Rough figures, taken from calculations and perturbed at random

Within approximate HSE06, N on O's site next to Si on Sc's site in cubic Sc2O3 (Ia-3) is found to have a (+3/+4) CTL below the CBM of 4.29 eV. The Sn(In)-H(i) complex in InP (indium monophosphide) was studied in approximate HSE06, where its (0/+2) CTL below the CBM equals 0.53 eV. The Zn(Ga)-Zn(Ga) complex in monoclinic gallium sesquioxide was studied in approximate HSE06, where its (-1/0) CTL below the CBM equals 2.63 eV. Within approximate HSE06, C on B's site next to C on N's site in h-BN (P63/mmc) is found to have a (-1/0) CTL below the CBM of 0.16 eV.